Estimates, from a fitted model

compound | ML-estimated band-gap energy [eV]
HgKP3C6N6 4.45
SmYbS3 1.77
RbAl3Se5 3.44
SnNiO3 2.75
Cu0.892Ga4.803Al0.7Se7.605 2.02
Mg0.5Zn0.6S0.5Se0.4 3.06
NaNd3GeTe2.8S4.2 1.89
Cs2IrS3 1.32
K1.9Rb0.1CuC2O6 2.85
SnO0.38Se0.62 0.95
K2Cd3Ge2O8 3.28
Sb2Ge0.75Si0.25ZnSe6 1.41
Al0.16Au0.84N 1.25
Li0.96K0.04EuH3 1.53
CeTl2P2S4.27O2.73 2.52
Sr3TeSe2 3.62
ZnIn2Se3.76Te0.24 [I-4] 1.80
Bi7KTe10S 0.28
Br18Cs6IInTi4 1.43
ReSnS4 1.14
GaV1.9Nb0.1O4 0.80
BaAl7.2Ga0.8S13 3.72
Gd2CaO4 [No. 139] 5.31
CuK3V2S12 1.44
Ga2Sr3P4 1.61
Si0.9Ge0.1O2 7.74
Cu1.92O0.9N0.036P0.144 2.20
LaK3F6 9.42
TiGd4Te4O4 0.19
YPt0.8Ni0.2Sb 0.16
Al0.77In0.23As0.9Sb0.1 1.85
Mn2Fe8O11 1.35